Machine-learning estimates for materials that may not exist:

At the ML-r2SCAN+rVV10 level, the (10-1) FrAuCl4 surface (space group C2/c, #15) (from the bulk band edges) shows an ionization potential of 7.22 eV.
At the ML-DFT-HSE06 level, the (001) surface of BaTeO3 (space group P21/c) (from the bulk band edges) shows an ionization potential of 5.79 eV.
At the ML-DFT-HSE06 level, the (10-11) Ba6MnNb4O18 surface (space group R-3m, #166) (from the bulk band edges) shows an ionization potential of 6.00 eV.
According to ML-DFT-HSE06, the (100) thallium(I) arsenate surface (space group Pmn21, #31) (from the bulk band edges) has an ionization potential of 5.73 eV.
At the ML-DFT-HSE06 level, the (011) distrontium silicide surface (space group Pnma, #62) (from the bulk band edges) shows an ionization potential of 2.64 eV.
At the ML-r2SCAN+U level, the (100) surface of LaFeO3 (space group Pnma) (from the bulk band edges) shows an ionization potential of 5.90 eV.
At the ML-DFT-HSE06 level, the (110) K3NaSi4 surface (space group P21/c, #14) (from the bulk band edges) shows an ionization potential of 2.79 eV.
According to ML-DFT-HSE06, the (011) CsAgTe surface (space group Pmma, #51) (from the bulk band edges) has an ionization potential of 4.26 eV.
According to ML-DFT-r2SCAN, the (120) magnesium tungstate surface (space group P2/c, #13) (from the bulk band edges) has an ionization potential of 8.14 eV.
At the ML-DFT-r2SCAN level, the (001) Ba2LaSbO6 surface (space group P21/c, #14) (from the bulk band edges) shows an ionization potential of 4.34 eV.
At the ML-DFT-r2SCAN level, the (101) ScGa3O6 surface (space group P-1, #2) (from the bulk band edges) shows an ionization potential of 7.68 eV.
According to ML-r2SCAN+rVV10, the (101) AgMg2InSe4 surface (space group I-42m, #121) (from the bulk band edges) has an ionization potential of 6.04 eV.